Values estimated by a neural network for materials that may not exist

With ML-r2SCAN+rVV10, we obtain for 75.8GeO2-24.2In2O3 glass (mol%) (remark: a learned potential made the glass) a formation energy of -1.74 eV atom⁻¹. Calculations on a sulfur substitutional on hydrogen in orthorhombic holmium trihydride (HoH3) in Pnma with ML-r2SCAN with HSE06 band edges (remark: further charges may be stable; 4f levels left out) yield a (+1/0) charge transition level above the VBM of 1.23 eV. Calculations on orthorhombic LaZrO2N in Pna2_1 with ML-DFT (r2SCAN) yield a bulk modulus B_0 of 169 GPa. Calculations on a Hf5Sn3/Ge(110) Schottky junction with ML-r2SCAN with HSE06 band edges (remark: this method failed a lab check) yield an electron barrier height of 0.55 eV. Calculations on a HfN(100) contact to monolayer BiOBr with ML-r2SCAN+rVV10 with HSE06 band edges (remark: this method failed a lab check) yield an electron barrier height of -0.89 eV. With ML-r2SCAN+rVV10, we obtain for the (001) surface of K3TlI4 in Amm2 a surface energy per unit area of 0.20 J/m^2. With ML-DFT (r2SCAN), we obtain for orthorhombic CaLaNaTe2S (011) in Cmcm an ionization potential (IP) of 5.07 eV. Calculations on the LiF(001) (rock salt structure)/NiAl(110) interface with ML-r2SCAN+rVV10 with HSE06 band edges yield an electron barrier height of 5.70 eV. With ML-r2SCAN+rVV10, we obtain for rhombohedral BaSb2(PO4)4 in R-3 an E_form of -2.35 eV atom⁻¹. With an ML model of the study of adsorption in HSE06 (starting from r2SCAN's structures), we obtain for the (010) surface of CaCuO2 in Cmcm an E_ad of N using HSE06 of 2.58 eV. Calculations on a sulfur substitutional on phosphorus in orthorhombic AgMgPO4 in Pnma with ML-hybrid DFT (HSE06) (remark: further charges may be stable) yield a (0/-1) charge transition level above the VBM of 3.33 eV. With ML-r2SCAN with HSE06's shift, we obtain for Si0.63B0.28Ba0.09O1.309N0.307 glass (remark: a learned potential made the glass; this method failed a lab check) a predicted Tauc band gap of 5.66 eV. With ML-DFT (r2SCAN), we obtain for a dilute Ti impurity in cubic cobalt (Co) in Im-3m a ΔH_sol (elemental solute reference) of -0.91 eV. Calculations on 55.4In2O3-24.8SiO2-9.9Ga2O3-9.9SrO glass (mol%) with ML-DFT (r2SCAN) (remark: a learned potential made the glass) yield a static relative permittivity ε_r of 13.5. With ML-DFT (r2SCAN), we obtain for Ca2ZnGa in Amm2 a Drude plasma frequency of 4.02 eV. With an ML model of a dielectric-dependent hybrid with spin–orbit coupling, we obtain for the β-Ga2O3/β-Ga0.5Al1.5O3 interface (substrate: β-Ga2O3(001)) (remark: this method failed a lab check) a CBO (β-Al1.5Ga0.5O3 − β-Ga2O3) of 1.26 eV. With ML-hybrid DFT (HSE06), we obtain for monoclinic Ca9CdO10 (31-1) in C2/m (from the bulk band edges) an ionization potential (IP) of 5.00 eV. Calculations on trigonal Nb4V2GaSn in P3m1 with ML-DFT (r2SCAN) yield a Drude plasma frequency of 2.52 eV. Calculations on orthorhombic CaHg3MoO5 (111) in Cmm2 (from the bulk band edges) with ML-hybrid DFT (HSE06) yield an ionization potential (IP) of 5.86 eV. Calculations on trigonal CaTaSbO6 in P-31c with ML-DFT (r2SCAN) yield a shear modulus of 53 GPa. With ML-r2SCAN+rVV10, we obtain for the (021) surface of K2NaAgSe2 in Ibam an ionization potential (IP) of 3.44 eV. With ML-r2SCAN+rVV10, we obtain for a neutral silver vacancy defect in tetragonal AgCd2AlTe4 in I-42m (Ag-rich) an energy of formation of 0.77 eV. With ML-DFT (r2SCAN), we obtain for the (10-1) surface of Ti2SnSi in P21/m an E_vac − E_F of 4.24 eV. Calculations on GaP0.375Sb0.625/In0.3125Al0.6875As0.5625Sb0.4375 on In0.75Ga0.25P(001) with ML-HSE06 with spin–orbit coupling (remark: this method failed a lab check) yield a CBO (In0.3125Al0.6875As0.5625Sb0.4375 − GaP0.375Sb0.625) of 0.00 eV.